Learned estimates of DFT results (not first-principles results):

Mo2SBr2 (Cmcm) was studied in ML-r²SCAN + SOC, where its r2SCAN Eg w/ SOC equals 1.01 eV.
Within ML-r²SCAN + SOC, Al4Dy3LaO12 (R32, no. 155) (remark: 4f levels left out) is found to have a r2SCAN Eg w/ SOC of 5.17 eV.
Na3Ag(NO3)4 (R32) was studied in ML-r²SCAN + SOC, where its r2SCAN Eg w/ SOC equals 2.60 eV.
GaCd2BaTe9As3 (P-4, no. 81) was studied in ML-r²SCAN + SOC, where its r2SCAN Eg w/ SOC equals 0.89 eV.
Y2BiTl3Te6 (C2/m, no. 12) was studied in ML-r²SCAN + SOC, where its r2SCAN Eg w/ SOC equals 0.33 eV.
Within ML-r²SCAN + SOC, AgRbC2 (P4/mmm, no. 123) is found to have a r2SCAN Eg w/ SOC of 2.43 eV.
Within ML-r²SCAN + SOC, Ag2CdFrS2 (C2/m, no. 12) is found to have a r2SCAN Eg w/ SOC of 1.39 eV.
SnIn2I2Br2 (C2/m, no. 12) was studied in ML-r²SCAN + SOC, where its r2SCAN Eg w/ SOC equals 1.43 eV.
Within ML-r²SCAN + SOC, C4H6ClN3Be (P21/c) is found to have a r2SCAN Eg w/ SOC of 4.76 eV.
Within ML-r²SCAN + SOC, MgSr3Te4 (P4/mmm, no. 123) is found to have a r2SCAN Eg w/ SOC of 1.63 eV.
CsHClF (Ima2) was studied in ML-r²SCAN + SOC, where its r2SCAN Eg w/ SOC equals 6.07 eV.
ScI2Br (C2/m, no. 12) was studied in ML-r²SCAN + SOC, where its r2SCAN Eg w/ SOC equals 2.10 eV.
Within ML-r²SCAN + SOC, LaFrO2 (Fd-3m, no. 227) is found to have a r2SCAN Eg w/ SOC of 2.96 eV.
Within ML-r²SCAN + SOC, SeOF2 (seleninyl difluoride) (Pca21, no. 29) is found to have a r2SCAN Eg w/ SOC of 4.58 eV.
Within ML-r²SCAN + SOC, CaSr3Cl8 (R-3m, no. 166) is found to have a r2SCAN Eg w/ SOC of 5.70 eV.
Within ML-r²SCAN + SOC, C3H10N2TeZn (Pbcm, no. 57) is found to have a r2SCAN Eg w/ SOC of 3.53 eV.